Machine-learning estimates, not calculations

Calculations on vacancy-mediated phosphorus diffusion on the oxygen sublattice in β-Ga$_2$O$_3$ (charge state +3) with surrogate r2SCAN yield a migration barrier of 2.2 eV. With estimated HSE06, we obtain for Ge migration by the interstitial mechanism in SnO2 (space group P42/mnm) (rutile, charge 0) a migration barrier of 0.57 eV.